# Output of a DFT surrogate for materials that may not exist

According to ML-r2SCAN+rVV10, a PdBi2 contact to single-layer SnS has an unrelaxed work of adhesion of 0.4 J m-2.
According to ML-r2SCAN+rVV10, monolayer PtS2 on Ta(111) has an unrelaxed work of adhesion of 6.7 J m-2.
According to ML-r2SCAN+rVV10, a TiTe2 contact to single-layer HfS2 has an unrelaxed work of adhesion of 0.3 J m-2.
According to ML-r2SCAN+rVV10, a PtTe contact to single-layer PtSe2 has an unrelaxed work of adhesion of 0.4 J m-2.
According to ML-r2SCAN+rVV10, monolayer PtS2 on Re(0001) has an unrelaxed work of adhesion of 2.0 J m-2.
According to ML-r2SCAN+rVV10, a Bi(01-12) contact to single-layer PtS2 has an unrelaxed work of adhesion of 0.4 J m-2.
According to ML-r2SCAN+rVV10, a ZrN(100) contact to single-layer GeSe has an unrelaxed work of adhesion of 1.3 J m-2.
At the ML-r2SCAN+rVV10 level, a PtTe2 contact to single-layer HfSe2 shows an unrelaxed work of adhesion of 0.3 J m-2.
At the ML-r2SCAN+rVV10 level, a Rh(111) contact to single-layer HfS2 shows an unrelaxed work of adhesion of 1.6 J m-2.
At the ML-r2SCAN+rVV10 level, a NbSe2 contact to single-layer WSSe (S side down) shows an unrelaxed work of adhesion of 0.3 J m-2.
At the ML-r2SCAN+rVV10 level, monolayer BiOI on ZrSiS shows an unrelaxed work of adhesion of 0.3 J m-2.
According to ML-r2SCAN+rVV10, a HfSiS contact to single-layer PtSe2 has an unrelaxed work of adhesion of 0.3 J m-2.
According to ML-r2SCAN+rVV10, monolayer SnSe2 on 1T-TaSe2 has an unrelaxed work of adhesion of 0.3 J m-2.
According to ML-r2SCAN+rVV10, a TiN(110) contact to single-layer GeS has an unrelaxed work of adhesion of 3.4 J m-2.
According to ML-r2SCAN+rVV10, monolayer WSSe (Se side down) on Au(111) has an unrelaxed work of adhesion of 0.6 J m-2.
According to ML-r2SCAN+rVV10, monolayer α-In2Se3 (octahedral In down) on Bi(0001) has an unrelaxed work of adhesion of 0.3 J m-2.
At the ML-r2SCAN+rVV10 level, a ZrTe2 contact to single-layer SnS shows an unrelaxed work of adhesion of 0.3 J m-2.
At the ML-r2SCAN+rVV10 level, an Al(110) contact to single-layer GeS shows an unrelaxed work of adhesion of 1.1 J m-2.
At the ML-r2SCAN+rVV10 level, a Mo(111) contact to single-layer α-In2Se3 (tetrahedral In down) shows an unrelaxed work of adhesion of 4.8 J m-2.
At the ML-r2SCAN+rVV10 level, a Co(10-10) contact to single-layer α-In2Se3 (tetrahedral In down) shows an unrelaxed work of adhesion of 3.0 J m-2.
According to ML-r2SCAN+rVV10, a RhTe2 contact to single-layer ZrNCl has an unrelaxed work of adhesion of 0.2 J m-2.
At the ML-r2SCAN+rVV10 level, a Sc(10-10) contact to single-layer Sb2Te3 shows an unrelaxed work of adhesion of 5.1 J m-2.
According to ML-r2SCAN+rVV10, an IrTe2 contact to single-layer ZrNCl has an unrelaxed work of adhesion of 0.2 J m-2.
At the ML-r2SCAN+rVV10 level, a NbC(100) contact to single-layer PtTe2 shows an unrelaxed work of adhesion of 0.9 J m-2.
At the ML-r2SCAN+rVV10 level, monolayer MoSi2N4 on TiC(100) shows an unrelaxed work of adhesion of 0.4 J m-2.
At the ML-r2SCAN+rVV10 level, a Tl(10-10) contact to single-layer SnS shows an unrelaxed work of adhesion of 0.5 J m-2.
According to ML-r2SCAN+rVV10, monolayer Sb2Te3 on Fe(110) has an unrelaxed work of adhesion of 2.3 J m-2.
According to ML-r2SCAN+rVV10, an IrO2(110) contact to single-layer MoSi2N4 has an unrelaxed work of adhesion of 0.5 J m-2.
At the ML-r2SCAN+rVV10 level, a Mg(0001) contact to single-layer SnSe2 shows an unrelaxed work of adhesion of 6.5 J m-2.
According to ML-r2SCAN+rVV10, a Sn(100) contact to single-layer BiOI has an unrelaxed work of adhesion of 0.3 J m-2.
According to ML-r2SCAN+rVV10, a NbS2 contact to single-layer TiS3 has an unrelaxed work of adhesion of 0.3 J m-2.
According to ML-r2SCAN+rVV10, monolayer h-BN on CoSi2(110) has an unrelaxed work of adhesion of 0.3 J m-2.